These calculated values have been blurred a little, so none is exact

[approximate HSE06] monoclinic HfO2, substitutional Al on the Hf sublattice next to Sr in place of one Hf atom (remark: the host may rearrange around Al_Hf–Sr_Hf(-1); the host may rearrange around Sr_Hf(0)): complex binding energy for total charge -1 = 2 eV
[approximate HSE06] 2H-WSe2, Cl on Se's site next to N on Se's site: binding energy of the neutral pair = 1.92 eV
[approximate HSE06] diamond, B on the C site beside an Al_C substitution: binding energy (positive if they attract) (Al_C(0) + B_C(-1) → Al_C–B_C(-1)) = 0.26 eV
[approximate HSE06] C-type Y2O3, nearest-neighbor pair of N on the O site and substitutional Ge on the Y sublattice: complex binding energy for total charge +4 = 0.79 eV